{"formula": "RaGe(AsO4)2", "sg": "C2/m, monoclinic", "xc": "ML-DFT-r2SCAN", "vibrational frequency with the highest IR intensity [cm⁻¹]": 771}
{"formula": "TmNaSe2", "sg": "P212121, orthorhombic", "xc": "ML-DFT-r2SCAN", "vibrational frequency with the highest IR intensity [cm⁻¹]": 135}